Calculated results with some random noise added

Compound  System  Functional  Remark  Ε(0/-1) − E_V [eV]
monoclinic HfO2  La on Hf's site next to Mg on Hf's site  approximate HSE06  the host may rearrange around La_Hf–Mg_Hf(0); the host may rearrange around La_Hf–Mg_Hf(-1)  0.52